Surrogate-model predictions

With ML-predicted r2SCAN+rVV10, we obtain for SrAg<sub>5</sub>(11-21) [P6/mmm] on PdCoO<sub>2</sub>(0001) [R-3m] a work per unit area to separate the interface into two free surfaces of 2.98 J/m^2. With ML-predicted r2SCAN+rVV10, we obtain for Pm-3m CsPbBr3(110) on Fm-3m BaO(100) a work per unit area to separate the interface into two free surfaces of 0.29 J/m^2. Calculations on Be(0001) on top of HfC(110) (rock salt type) with ML-predicted r2SCAN+rVV10 (remark: this method has passed no lab check, and failed one on pairs that react) yield a reversible work per unit area to separate the interface into two free surfaces of 3.92 J/m^2. With ML-predicted r2SCAN+rVV10, we obtain for Co<sub>2</sub>Al<sub>9</sub>(101) [P2<sub>1</sub>/c] on Cu<sub>2</sub>HgSiTe<sub>4</sub>(103) [I-42m] (remark: this method failed a lab check: work of separation) a work per unit area to separate the interface into two free surfaces of 1.68 J/m^2. Calculations on MgPd(100) [Pm-3m] on Ta<sub>2</sub>AlC(0001) [P6<sub>3</sub>/mmc] with ML-predicted r2SCAN+rVV10 yield a work per unit area to separate the interface into two free surfaces of 4.28 J/m^2. Calculations on NbP(101) [I4<sub>1</sub>md] on Hf<sub>2</sub>N<sub>2</sub>S(0001) [P-3m1] with ML-predicted r2SCAN+rVV10 (remark: this method failed a lab check: work of separation) yield a work per unit area to separate the interface into two free surfaces of 1.6 J/m^2. With ML-predicted r2SCAN+rVV10, we obtain for TbHg(110) [Pm-3m] on Pd<sub>16</sub>S<sub>7</sub>(110) [I-43m] a work per unit area to separate the interface into two free surfaces of 3.15 J/m^2. With ML-predicted r2SCAN+rVV10, we obtain for TaSi<sub>2</sub>(10-11) [P6<sub>4</sub>22] on HoTl(100) [Pm-3m] a work per unit area to separate the interface into two free surfaces of 3.25 J/m^2. With ML-predicted r2SCAN+rVV10, we obtain for ZrSi<sub>2</sub>(010) [Cmcm] on Nb<sub>3</sub>Te(100) [Pm-3n] a work per unit area to separate the interface into two free surfaces of 4.38 J/m^2. With ML-predicted r2SCAN+rVV10, we obtain for I-42d CdSnAs2(110) on F-43m AlSb(110) a work per unit area to separate the interface into two free surfaces of 1.49 J/m^2. With ML-predicted r2SCAN+rVV10, we obtain for Pt(100) [Fm-3m] on SrS<sub>2</sub>(112) [I4/mcm] (remark: this method failed a lab check: work of separation) a work per unit area to separate the interface into two free surfaces of 2.13 J/m^2. With ML-predicted r2SCAN+rVV10, we obtain for AlB<sub>2</sub>(0001) [P6/mmm] on NbFeSb(110) [F-43m] (remark: this method failed a lab check: work of separation) a work per unit area to separate the interface into two free surfaces of 2.92 J/m^2. With ML-predicted r2SCAN+rVV10, we obtain for P4/mmm CoPt(100) on P4/mbm YB4(110) a work per unit area to separate the interface into two free surfaces of 4.16 J/m^2. With ML-predicted r2SCAN+rVV10, we obtain for TbMg(111) [Pm-3m] on Si(100) [Fd-3m] (remark: this method failed a lab check: work of separation) a work per unit area to separate the interface into two free surfaces of 2.79 J/m^2. Calculations on CoGa(110) [Pm-3m] on HfB<sub>2</sub>(10-11) [P6/mmm] with ML-predicted r2SCAN+rVV10 yield a work per unit area to separate the interface into two free surfaces of 3.35 J/m^2. Calculations on R-3m RbHoS2(0001) on R-3 CrGeTe3(0001) with ML-predicted r2SCAN+rVV10 yield a work per unit area to separate the interface into two free surfaces of 0.24 J/m^2. With ML-predicted r2SCAN+rVV10, we obtain for MgB<sub>2</sub>(10-10) [P6/mmm] on W<sub>5</sub>Si<sub>3</sub>(101) [I4/mcm] a work per unit area to separate the interface into two free surfaces of 4.16 J/m^2. Calculations on Im-3m Na(111) on P-3m1 Sc2C(0001) with ML-predicted r2SCAN+rVV10 yield a work per unit area to separate the interface into two free surfaces of 1.08 J/m^2. With ML-predicted r2SCAN+rVV10, we obtain for P63/mmc Ti2InN(0001) on P4/nmm ZrS(001) a work per unit area to separate the interface into two free surfaces of 2.98 J/m^2. Calculations on WSe<sub>2</sub>(0001) [P6<sub>3</sub>/mmc] on Rb<sub>2</sub>HgO<sub>2</sub>(001) [I4/mmm] with ML-predicted r2SCAN+rVV10 yield a work per unit area to separate the interface into two free surfaces of 0.24 J/m^2. Calculations on Re(0001) on top of HfO<sub>2</sub>(110) (polar orthorhombic hafnia structure) with ML-predicted r2SCAN+rVV10 (remark: this method failed a lab check: a work of adhesion's change between two substrates) yield a reversible work per unit area to separate the interface into two free surfaces of 1.9 J/m^2. Calculations on LaYO<sub>3</sub>(110) [Pnma] on TiNiSn(110) [F-43m] with ML-predicted r2SCAN+rVV10 yield a work per unit area to separate the interface into two free surfaces of 1.61 J/m^2. With ML-predicted r2SCAN+rVV10, we obtain for LuPd(100) [Pm-3m] on Ti(10-11) [P6<sub>3</sub>/mmc] a work per unit area to separate the interface into two free surfaces of 3.59 J/m^2. Calculations on HfTe<sub>2</sub>(0001) [P-3m1] on MgAg(100) [Pm-3m] with ML-predicted r2SCAN+rVV10 yield a work per unit area to separate the interface into two free surfaces of 0.9 J/m^2. Calculations on Ti(10-11) [P6<sub>3</sub>/mmc] on RuAl(110) [Pm-3m] with ML-predicted r2SCAN+rVV10 yield a work per unit area to separate the interface into two free surfaces of 4.98 J/m^2. Calculations on TiB(001) [Pnma] on Ti<sub>2</sub>AlN(0001) [P6<sub>3</sub>/mmc] with ML-predicted r2SCAN+rVV10 yield a work per unit area to separate the interface into two free surfaces of 4.94 J/m^2. Calculations on Al(111) [Fm-3m] on CaO<sub>2</sub>H<sub>2</sub>(0001) [P-3m1] with ML-predicted r2SCAN+rVV10 (remark: this method failed a lab check: work of separation) yield a work per unit area to separate the interface into two free surfaces of 0.28 J/m^2. Calculations on I-4 Cu2ZnSnS4(100) on P4/nmm WO3(001) with ML-predicted r2SCAN+rVV10 yield a work per unit area to separate the interface into two free surfaces of 0.41 J/m^2. Calculations on SrTiN<sub>2</sub>(001) [P4/nmm] on AgAuF<sub>4</sub>(100) [I4/mcm] with ML-predicted r2SCAN+rVV10 yield a work per unit area to separate the interface into two free surfaces of 1.64 J/m^2. Calculations on Al3Sc(111) on WSi2(101) (molybdenum disilicide structure) with ML-predicted r2SCAN+rVV10 (remark: this method has passed no lab check, and failed one on pairs that react) yield a reversible work per unit area to separate the interface into two free surfaces of 2.73 J/m^2. With ML-predicted r2SCAN+rVV10, we obtain for Cu(111) [Fm-3m] on BeSe(100) [F-43m] (remark: this method failed a lab check: work of separation) a work per unit area to separate the interface into two free surfaces of 1.26 J/m^2. Calculations on TaAs<sub>2</sub>(10-1) [C2/m] on PdTe<sub>2</sub>(0001) [P-3m1] with ML-predicted r2SCAN+rVV10 yield a work per unit area to separate the interface into two free surfaces of 0.7 J/m^2.